Estimates, from a fitted model

ML-estimated band gap energy [electron volts]:
Cs2SnBr0.67Cl5.33: 4.14
In3H2Bi3Ge6O16: 2.65
CsYO2: 4.78
Cu1.95Zn1.034Mg0.066Ge0.96Se4: 1.40
TiO1.6S0.4: 1.72
GaGeAs3: 1.05
Sb1.97Cr0.03Se3: 1.06
CrLi(PSe3)2: 1.08